# Learned estimates of DFT results for real and hypothetical materials

CsK2SbS15 [P-1, no. 2], substitutional nitrogen impurity at the sulfur site / ML-r²SCAN+rVV10 with HSE06 band edges (remark: further charges may be stable) / acceptor ionization energy (−/0) 1.33 eV
PtSrO3 [P2/c, no. 13], (001) face, from the bulk band edges / ML-hybrid DFT (HSE06) / valence band maximum below the vacuum level 5.55 eV
ZrCo4Ir [P4/mmm] / ML-r²SCAN, quasi-harmonic to first order / mean linear thermal expansion coefficient at room temperature from r2SCAN 8.8 ppm/°C
RbCuAgIrF12 [P-1, no. 2] / ML-hybrid DFT (HSE06) / high-frequency dielectric constant ε∞ 3.11